Estimates, from a fitted model

For each compound: ML-estimated volume per atom [Å³/atom]; ML-estimated highest optical phonon frequency [cm-1]; ML-estimated elastic modulus [GPa]; ML-estimated formation enthalpy [eV/atom]
Gd0.85Ca0.15Mg2Cu9: 14.64 298 110 -0.13
CaGa2H13C3: 10.84 2661 22 -0.20
IrInYb: 20.7 196 100 -0.62
Cr3PrSr4O10: 13.37 713 170 -2.9
BeLu2Se4: 24.0 414 72 -1.7
AgCF3: 13.60 1191 16 -1.4
Mg2SbGa5In2: 21.7 216 46 -0.15
Sc2MgBa2S6: 23.5 396 90 -2.2